Rough figures, taken from calculations and perturbed at random

crystal	space group	system	theory	remark	result
wurtzite GaN	-	Sn on the Ga site beside Be in place of one Ga atom	approximate HSE06	-	binding energy with the Fermi level at the valence band's top 0.29 eV
SiO2	P3221	migration of interstitial H, α-quartz, charge -1	approximate r2SCAN	-	activation energy for migration (along [0 0 1]) 0.99 eV
α-Al2O3	R-3c	gallium in place of one aluminum atom paired with nitrogen on the oxygen site	approximate HSE06	-	complex binding energy, Ga_Al(0) + N_O(+1) → Ga_Al–N_O(+1) -0.04 eV
monoclinic HfO2	-	complex of Al at a Hf site and a S atom occupying an O site	approximate HSE06	Al_Hf–S_O(+7) has rearranged away from the named sites; the host may rearrange around Al_Hf–S_O(+7); Al_Hf–S_O(+7) may not be converged; the host may rearrange around Al_Hf–S_O(+5); Al_Hf–S_O(+5) may not be converged; a level of Al_Hf–S_O may be missing	+7/+5 charge-state transition energy above the VBM 0.45 eV